Neural-network predictions for known or invented materials.

When the junction between InₓGa₁₋ₓP (x = 0.8125) and HgₓZn₁₋ₓSe (x = 0.5625), strained to Zn₀.₈₇₅Mg₀.₁₂₅Se (110) is calculated with ML-HSE06 with spin–orbit coupling (remark: this method failed a lab check), the conduction-band offset (second layer minus the first layer) is -0.80 eV. When AuScGeS₃ (Cmcm) is calculated with ML-DFT (r2SCAN) (remark: without LO-TO splitting), the maximum zone-center phonon frequency (no LO-TO splitting) is 364 cm⁻¹. We ran ML-r2SCAN+rVV10 with HSE06 band edges on a Sᵢ center in MgCd₂S₃ (Cc) (remark: further charges may be stable) and found that its (+1/0) donor level above the valence band is 0.63 eV. We ran ML-DFT (r2SCAN) on the U₃Fe₂Pt₇(151) surface (Cmmm) and found that its r2SCAN-calculated adsorption energy E_ads for HCOO is -2.87 eV. When CsAl3Zr4 (P63/mmc) is calculated with ML-DFT (r2SCAN), the predicted band gap Eg is 0.00 eV. When an amorphous Si₀.₆In₀.₄O₀.₇₂N₀.₇₂ gate dielectric on InP is calculated with ML-r2SCAN with hybrid band edges (remark: a learned potential made the glass; this method failed a lab check), the conduction band discontinuity (insulator relative to the semiconductor) is 1.06 eV. When Ba₃AlBi₃ (Cmce) (temperature: 300) is calculated with ML-r2SCAN+rVV10, the isotope-pure κph at room temperature, averaged over directions (BTE, r2SCAN) is 0.87 W/m-K. We ran ML-r2SCAN on a learned potential's paths on Rb vacancy (Va_Rb) diffusion in Rb₂YAlSe₃O₉F₂ (Cm) (ion charge: 1, path: the easiest) and found that its Em is 0.73 eV. We ran an ML model of the study of a defect (r2SCAN+rVV10, against HSE06's band edges) on interstitial Co in NaCuSe (P4/nmm) (remark: further charges may be stable) and found that its energy of formation of the defect with the Fermi energy at the gap centre, in the growth limit that favours it is 2.60 eV. When the AlPO₂S₂(112) surface (P4₂/m) (from the bulk band edges) is calculated with ML-r2SCAN+rVV10, the ionization energy is 6.99 eV. When BiMgCl5 (C2/c) is calculated with ML-DFT (r2SCAN) (remark: without LO-TO splitting), the maximum zone-center phonon frequency (no LO-TO splitting) is 341 cm⁻¹. We ran ML-DFT (r2SCAN) on NaSi4AgB2P8 (I-42m) and found that its static εr is 12.8. We ran ML-r2SCAN with HSE06 band edges on Nb5Si3 on AlN(10-10) (remark: this method failed a lab check) and found that its Ec − EF at the interface is 2.53 eV. We ran ML-DFT (r2SCAN) on the Al₄Ga₈Bi₆O₂₇(011̄2) surface (R3̄) and found that its E_ads(O) from r2SCAN is 2.67 eV. We ran an ML model of a dielectric-dependent hybrid with spin–orbit coupling on the junction between PbHfO₃ and BaₓPb₁₋ₓZrO₃ (x = 0.5), strained to Ba₀.₅Pb₀.₅Zr₀.₅Ge₀.₅O₃ (001) (remark: this method failed a lab check) and found that its conduction-band offset (second layer minus the first layer) is 0.71 eV. We ran ML-DFT (r2SCAN) on a Va_N⁰ center in Ti₃₄N₄₁ (Amm2) (at the N-rich extreme) and found that its formation energy is 0.99 eV. We ran ML-r2SCAN+D3 on a-Bi–Si–S (24 at.% Bi, 12 at.% Si and 64 at.% S) (remark: a learned potential made the glass) and found that its energy of formation (E_form) is -0.43 eV atom⁻¹. When the Sr₂Mg(NH₂)₆(32̄1̄2) surface (R3̄) is calculated with ML-DFT (r2SCAN), the surface energy σ is 0.20 J/m^2. We ran ML-HSEsol on ZrSnSe₄ (Cmc2₁) and found that its ΔEf is -0.98 eV atom⁻¹. When amorphous Al66Si34 oxynitride with 5% N is calculated with ML-r2SCAN+rVV10 (remark: a learned potential made the glass), the formation energy relative to the pure elements is -2.99 eV atom⁻¹. We ran ML-r2SCAN with hybrid band edges on an amorphous Zr₀.₆Nd₀.₄O₁.₈ gate dielectric on ML WS₂ (remark: a learned potential made the glass; this method failed a lab check; 4f levels left out) and found that its conduction band discontinuity (insulator relative to the semiconductor) is 2.58 eV. When amorphous As34Ge21Te45 is calculated with ML-r2SCAN+rVV10 (remark: a learned potential made the glass), the mass density is 5.22 g/cm³. When the Ti₂TaC₃(001) surface (Immm) is calculated with an ML model of the study of adsorption in HSE06 (starting from r2SCAN's structures), the DFT-HSE06 adsorption energy of atomic hydrogen is -0.15 eV. We ran ML-r2SCAN+rVV10 on Pb(PF₆)F (P1̄) (remark: without LO-TO splitting) and found that its maximum zone-center phonon frequency (no LO-TO splitting) is 848 cm⁻¹.